Machine-learning estimates, not calculations

When Pdᵢ diffusion in θ-Al₂O₃ (+1 charge state) is calculated with ML-HSE06, the migration barrier is 0.35 eV.
We ran surrogate HSE06 on the fluorine-sodium pair (Fᵢ–Naᵢ) in quartz (SiO₂) in P3₂21, no. 154 and found that its binding energy (positive if they attract) (Fermi level at mid-gap) is 1.41 eV.
We ran estimated HSE06 on the boron-molybdenum pair (B_In–Mo_In) in cubic In₂O₃ (remark: shallow levels aren't counted) and found that its transition level above valence band (+2/+1) is 2.44 eV.
We ran surrogate HSE06 on the lithium-molybdenum pair (Li_Ga–Mo_Ga) in β-Ga₂O₃ and found that its binding energy (positive if they attract) (Li_Ga(-2) + Mo_Ga(+2) → Li_Ga–Mo_Ga(0)) is 1.9 eV.
When a vacancy of O next to interstitial N in monoclinic HfO2 in P21/c is calculated with ML-estimated HSE06, the binding energy (positive if they attract) (Fermi level at the conduction band's bottom) is 0.59 eV.
We ran ML-estimated HSE06 on the gallium-niobium pair (Ga_Be–Nb_Be) in wurtzite BeO and found that its binding energy (positive if they attract) (Fermi level at mid-gap) is -0.51 eV.
When Luᵢ diffusion in 4H-SiC (+3 charge state) is calculated with ML-estimated HSE06, the migration barrier is 2.49 eV.
We ran ML-estimated HSE06 on Ba on B's site next to a vacancy of B in BN in F-43m and found that its binding energy (positive if they attract) (Ba_B(0) + v_B(0) → Ba_B–v_B(0)) is 3.92 eV.
We ran ML-estimated HSE06 on W on Zr's site next to interstitial N in monoclinic ZrO2 in P21/c and found that its binding energy (positive if they attract) (W_Zr(0) + N_i(-1) → W_Zr–N_i(-1)) is 1.01 eV.
When the copper-lithium pair (Cuᵢ–Liᵢ) in c-Si is calculated with ML-estimated HSE06, the binding energy (positive if they attract) (Cu_i(0) + Li_i(+1) + e⁻ → Cu_i–Li_i(0)) is 0.41 eV.
We ran ML-predicted HSE06 on B on Zr's site next to Sc on Hf's site in HfZrO4 in Pc (an ordered alloy) (remark: shallow levels aren't counted) and found that its transition level above valence band (-3/-4) is 5.45 eV.
We ran estimated r²SCAN on F migration by the interstitial mechanism in Si2N2O in Cmc21 (orthorhombic, charge +1) and found that its migration barrier is 1.42 eV.
When the zinc-iron pair (Zn_Cu–Feᵢ) in Cu₂O in Pn-3m, no. 224 is calculated with ML-HSE06, the binding energy (positive if they attract) (Fermi level at mid-gap) is 0.07 eV.
When the aluminum–vacancy pair moving on the zinc sublattice in zinc blende ZnS (-1 charge state) is calculated with surrogate r²SCAN, the migration barrier is 1.62 eV.
We ran ML-predicted HSE06 on Ag migration by the interstitial mechanism in ZrSiO4 in I41/amd (zircon-type, charge +2) and found that its migration barrier is 0.27 eV.
When the molybdenum-tin pair (Mo_Al–Sn_Al) in zinc blende AlAs is calculated with ML-estimated HSE06 (remark: shallow levels aren't counted), the transition level above valence band (+1/0) is 1.49 eV.
When Ge on C's site next to interstitial O in C in Fd-3m is calculated with ML-estimated HSE06, the binding energy (positive if they attract) (Ge_C(0) + O_i(-2) → Ge_C–O_i(-2)) is 0.66 eV.
When the aluminum-tantalum pair (Al_Zn–Ta_Ga) in InGaZnO₄ in P2/m, no. 10 (an ordered alloy) is calculated with ML-HSE06, the binding energy (positive if they attract) (between neutral defects) is -0.54 eV.
We ran surrogate r²SCAN on Tiᵢ diffusion in wurtzite GaN (neutral) and found that its migration barrier is 1.8 eV.
When Mnᵢ diffusion in wurtzite AlN (neutral) is calculated with ML-predicted r²SCAN, the migration barrier is 1.23 eV.
When the nitrogen-chlorine pair (N_O–Clᵢ) in alpha-quartz GeO₂ is calculated with ML-estimated HSE06 (remark: shallow levels aren't counted), the transition level above valence band (0/-1) is 4.76 eV.
When a pair made of a F substitutional on As and a Zn substitutional on B in cubic boron monoarsenide in No. 216 is calculated with ML-estimated HSE06 (remark: shallow levels aren't counted), the transition level above valence band (0/-1) is 1.23 eV.
We ran ML-HSE06 on Geᵢ diffusion in bixbyite Sc₂O₃ (+2 charge state) and found that its migration barrier is 1.68 eV.
We ran estimated HSE06 on W on Ca's site next to interstitial F in CaF2 in Fm-3m and found that its binding energy (positive if they attract) (W_Ca(+1) + F_i(-1) → W_Ca–F_i(0)) is 0.76 eV.
When the beryllium-tungsten pair (Be_Ga–W_Ga) in 3C-GaP is calculated with ML-predicted HSE06 (remark: shallow levels aren't counted), the transition level above valence band (+1/0) is 0.87 eV.
When Ga on Ge's site next to Sr on Ge's site in diamond-cubic Ge in Fd-3m is calculated with surrogate HSE06 (remark: shallow levels aren't counted), the transition level above valence band (0/-1) is 0.29 eV.
We ran estimated r²SCAN on I migration by the interstitial mechanism in InGaAs2 in P-4m2 (ordered zinc-blende, charge +1) and found that its migration barrier is 0.86 eV.
We ran estimated r²SCAN on Biᵢ diffusion in β-Si₃N₄ (+1 charge state) and found that its migration barrier is 0.18 eV.